Surrogate-model predictions

| crystal | symmetry | case | theory | remark | result |
|---|---|---|---|---|---|
| 4H-silicon carbide | - | Au replacing C complexed with a H interstitial defect (Au_C–H_i) | surrogate DFT-HSE06 | shallow levels aren't counted | (+/2+) double donor level above the valence band 0.28 eV |
| ferroelectric orthorhombic hafnium oxide | - | W replacing Hf complexed with a H interstitial defect (W_Hf–H_i) | surrogate DFT-HSE06 | shallow levels aren't counted | (+/2+) double donor level above the valence band 3.3 eV |
| wurtzite gallium nitride | P63mc | In replacing Ga complexed with Ni replacing Ga (InGa–NiGa) | ML-predicted DFT-HSE06 | shallow levels aren't counted | (0/+) donor level above the valence band 0.16 eV |
| diamond cubic Si | Fd-3m | Ca on Si's site next to Sn on Si's site | estimated DFT-HSE06 | - | binding energy of the complex (positive means attraction) for neutral defects 0.42 eV |
| wurtzite AlN | P63mc | interstitial H next to interstitial K | ML-DFT-HSE06 | - | binding energy of the complex (positive means attraction) for neutral defects 4.15 eV |
| monoclinic zirconia | - | Si replacing O complexed with an O vacancy (SiO–VO) | surrogate DFT-HSE06 | - | binding energy of the complex (positive means attraction) for Fermi level at the conduction band minimum 0.4 eV |
| zinc-blende ZnS | - | Cu replacing Zn complexed with a F interstitial defect (Cu_Zn–F_i) | estimated DFT-HSE06 | shallow levels aren't counted | (0/+) donor level above the valence band 0.12 eV |
| hexagonal lanthanum oxide | - | Ge replacing La complexed with In replacing La (GeLa–InLa) | ML-DFT-HSE06 | shallow levels aren't counted | (+/2+) double donor level above the valence band 0.36 eV |
| rutile tin dioxide | P42/mnm | As replacing O complexed with Zn replacing Sn (AsO–ZnSn) | ML-DFT-HSE06 | shallow levels aren't counted | (3+/5+) transition level above the valence band 0.75 eV |
| alpha-quartz GeO2 | P3121 | Mg on Ge's site next to interstitial Mn | ML-DFT-HSE06 | - | binding energy of the complex (positive means attraction) for Fermi level at the host's own trapped hole's level 0.36 eV |
| α-quartz silica | P3221 | Fe replacing Si complexed with an O vacancy (FeSi–VO) | ML-predicted DFT-HSE06 | shallow levels aren't counted | (0/+) donor level below the conduction band 3.89 eV |
| CuAu-I ordered In0.5Ga0.5As | P-4m2 | C replacing As complexed with Y replacing Ga (CAs–YGa), an ordered alloy | ML-predicted DFT-HSE06 | - | binding energy of the complex (positive means attraction) for neutral defects 0.31 eV |
| zincite (zinc oxide) | - | Re replacing Zn complexed with a Zn vacancy (ReZn–VZn) | ML-predicted DFT-HSE06 | - | binding energy of the complex (positive means attraction) for neutral defects 4.81 eV |
| 2H-tungsten diselenide | P63/mmc | Na replacing W complexed with a W vacancy (NaW–VW) | ML-DFT-HSE06 | - | binding energy of the complex (positive means attraction) for (Na_W–V_W) (q = -3) formed from Na_W (q = -2) + V_W (q = -1) 1.53 eV |
| α-Al2O3 | R-3c | Sn on Al's site next to a vacancy of Al | ML-predicted DFT-HSE06 | shallow levels aren't counted | (2-/-) double acceptor level above the valence band 1.6 eV |
| ordered Hf0.5Zr0.5O2 | Pc | Ta_i diffusion, ordered ferroelectric, q=+3 | ML-DFT-r2SCAN | - | migration barrier 2.3 eV |